formula & symmetry & method & remark & result \\
\hline
LaIrPtGe$_{2}$ & P4/nmm & ML-r2SCAN & - & predicted E$_{gap}$ 0.0 eV \\
Rb$_{2}$ZnMnF$_{6}$ & P-1 & ML-r2SCAN+U and HSE06 & - & ε$_{s}$ 9 \\
Zr$_{3}$Al$_{3}$C$_{5}$(0001) (P6$_{3}$/mmc) contact to La$_{2}$Si$_{2}$O$_{7}$(001) (P2$_{1}$/c) & - & ML-r2SCAN+rVV10 with HSE06 band edges & this method failed a lab check & barrier height Φ$_{Bn}$ 2.4 eV \\
a-Si$_{0.65}$Ba$_{0.3}$P$_{0.05}$O$_{1.72}$ & - & ML-r2SCAN+rVV10 & a learned potential made the glass & formation energy per atom -3.1 eV atom⁻¹ \\